# Surrogate-model predictions (not simulated directly)

ML-r²SCAN predicts that Tm5Co3Cu4Ni2Au6 (space group P3m1) has a ΔH_f of -0.4 eV/atom.
ML-r²SCAN gives BaYGe2 (space group P21/c) a ħω_p of 1.8 eV.
ML-RPBE predicts that the (110) surface of FAuGa2 (space group P-3m1) has an E_ads(H) from RPBE of 0.2 eV.
ML-r²SCAN gives a neutral Te vacancy (V_Te) in Pb3TeO4I2 (space group Amm2) (Te-rich) a formation energy of 4.1 eV.
ML-r²SCAN gives Hf4Co2Rh4Zr (space group P2/m) an incompressibility of 173 GPa.
ML-r²SCAN gives the (010) surface of YPdAl2 (space group Cmcm) a surface energy of 1.4 J/m2.
ML-r²SCAN predicts that amorphous Si52Y29Mg19 oxide (remark: a learned potential made the glass) has an E_form of -3.2 eV/atom.
ML-HSE06 with spin-orbit coupling where it matters, over all directions gives Li3TiBeFeN4 (space group Pna21) (carriers: electrons) an electron effective mass m* of 4 m_0.